{"compound": "K in Pt at 600 K", "method": "ML-DFT-r2SCAN", "intergranular segregation free energy [eV]": -1.3}
{"compound": "orthorhombic calcium silicide Ca₈Si₁₁", "space_group": "Imm2, #44", "system": "(110)-oriented surface", "method": "ML-DFT-r2SCAN", "surface energy σ [J m-2]": 0.8}